Output of a DFT surrogate for materials that may not exist.

an ML model of the study of adsorption in HSE06+D4 (starting from r2SCAN's structures) run on BaLa2Se4 (Pnma), (010) surface finished: adsorption energy of fluorine from HSE06 with the D4 dispersion correction = -0.82 eV
an ML model of the study of adsorption in HSE06 (starting from r2SCAN+rVV10's structures) run on (10-2) Pd2HfTe3 surface (P2_1/m, #11) finished: HSE06 adsorption energy of COOH = -0.18 eV
ML-r²SCAN run on (11-20) Sc4Ni2PdCu surface (R-3m, #166) finished: adsorption energy E_ads of O at the r2SCAN level = -2.82 eV
ML-r²SCAN run on (01-15) LiYAu2 surface (R3m, #160) finished: OH adsorption energy (r2SCAN) = -2.08 eV